ML-r²SCAN with HSE06's shift predicts that amorphous Y47Ge48Ni5 oxide (remark: a learned potential made the glass; this method failed a lab check) has a predicted Tauc gap of 4.81 eV.
ML-r²SCAN predicts that amorphous (HfO₂)₀.₆₉₄(Ta₂O₅)₀.₁₅₆(SiO₂)₀.₁₅ (remark: a learned potential made the glass) has an ε(0) of 15.9.
ML-r²SCAN gives orthorhombic AlGa₆Mg₂ (space group Amm2, orthorhombic) a shear modulus G of 17.2 GPa.
ML-r²SCAN+rVV10 predicts that amorphous Ta₅₆Ge₂₄S₂₀ (remark: a learned potential made the glass) has a Young modulus of 133 GPa.
ML-r²SCAN gives the interface between crystalline PtSiC₂ and a-ZrO₂ (remark: a learned potential made the glass; this method failed a lab check) a WF_eff of 4.23 eV.
ML-r²SCAN gives TaNb4 (space group I4/m) a room-temperature resistivity of 20.0 μΩ-cm.
ML-r²SCAN gives the (211) surface of TiB3Pd5Pt5 (space group I-4) an E_vac − EF of 4.94 eV.
ML-r²SCAN with hybrid band edges predicts that amorphous Ho2O3 on InAs (remark: a learned potential made the glass; this method failed a lab check; 4f levels left out) has a conduction band offset (insulator relative to the semiconductor) of 3.00 eV.
ML-GGA-PBEsol gives tetragonal CoFeGdSi₂ (space group I-4m2, tetragonal) a room-temperature resistivity of 14.4 μΩ-cm.
ML-r²SCAN+rVV10 predicts that a neutral vacant Ge site (Va(Ge)) in trigonal GeTaS₄ (space group P3m1, trigonal) (Ge-rich) has an E_f of 1.38 eV.
ML-r²SCAN+rVV10 predicts that Fm-3m K₂Pt(110) with a Cmcm potassium cuprate(III) (010) overlayer (remark: this method failed a lab check) has a work of separation per unit area of 0.49 J m⁻².
ML-r²SCAN+rVV10 gives amorphous Ge25Te49S26 (remark: a learned potential made the glass) a Young modulus of 19.1 GPa.
ML-r²SCAN+rVV10 with HSE06 band edges predicts that the Cmc2₁ molybdenum diphosphide (010)/Pm-3m Na₃OCl(100) contact (remark: this method failed a lab check) has an electron barrier height of 0.97 eV.
ML-r²SCAN+rVV10 with HSE06 band edges gives the Fm-3m aluminum(100)/P2₁/c zirconia(11-1) contact (remark: this method failed a lab check) an electron barrier height of 0.88 eV.
ML-r²SCAN predicts that rhombohedral CaP₄O₁₁ (space group R3, rhombohedral) has an electronic part of the relative permittivity at the r²SCAN level of 2.32.
ML-r²SCAN+U and HSE06 predicts that Ba2FeScO6 (space group Fm-3m) has a static εr of 35.5.
ML-r²SCAN gives orthorhombic Al₂Nb (space group Fddd, orthorhombic) a mean linear CTE at 300 K of 8.5 ppm/°C.
ML-r²SCAN predicts that orthorhombic N₂SnNi (space group Fmmm, orthorhombic) has a shear modulus G of 79 GPa.
ML-r²SCAN predicts that the interface between Os₃Ru and a-ZrO₂, interfacial oxygen 4.5 nm⁻² (remark: a learned potential made the glass) has an ideal work of separation with unrelaxed surfaces of 2.33 J m⁻².
ML-r²SCAN+rVV10 gives Pnma yttrium scandate (110) with a R-3c aluminum fluoride (0001) overlayer (remark: this method failed a lab check) a work of separation per unit area of 2.15 J m⁻².
ML-GGA-PBEsol predicts that HfTaV2Ge2 (space group P3m1) has an E_form of -0.51 eV atom⁻¹.
ML-r²SCAN gives a monoclinic LaCsO₂(001) slab (space group C2, monoclinic) an ionization potential (IP) of 2.18 eV.
ML-HSE06+SOC gives an InGaAs (25% In)/Al₀.₅Ga₀.₅As₀.₉₃₇₅Sb₀.₀₆₂₅ heterostructure grown on GaAs(110) (remark: this method failed a lab check) a VBO (first layer − the second layer) of 0.27 eV.
ML-GGA-PBEsol gives orthorhombic IrHf₃ (space group Cmcm, orthorhombic) a shear modulus G of 43.5 GPa.